Properties predicted by machine learning for possibly hypothetical materials.

Calculations on WSn$_{2}$ (0001) (No. 180) with ML-r2SCAN yield a work function of 4.27 eV.
Calculations on Y$_{2}$HfO$_{5}$ (No. 77) with ML-r²SCAN+rVV10 yield an energy of formation of -3.86 eV/atom.
Calculations on amorphous WSnSiHfO$_{x}$ (W:Sn:Si:Hf = 67:16:13:4) with ML-r²SCAN+rVV10 (remark: a learned potential made the glass) yield a Young's modulus of 44.3 GPa.
With ML-r²SCAN+rVV10 with HSE06 band edges, we obtain for a substitutional aluminum impurity at the oxygen site in Ca$_{4}$Sb$_{2}$O (No. 139) (growth conditions most conducive to defect formation) (remark: further charges may be stable) a formation energy with Fermi level in mid gap of 2.90 eV.
With ML-r²SCAN+rVV10, we obtain for amorphous Mg40Si32Zr28 oxide (remark: a learned potential made the glass) a formation energy of -3.20 eV/atom.
With ML-r2SCAN, we obtain for Cr3GaPd3W2 (I4mm) a plasma frequency of 2.88 eV.
With ML-HSE06, we obtain for Sc2CuPdO2 (P-1) an estimated band gap of 0.00 eV.
Calculations on Mo on AlGaN2(000-1) with ML-r²SCAN with HSE06 band edges (remark: this method failed a lab check) yield an electron barrier of 1.90 eV.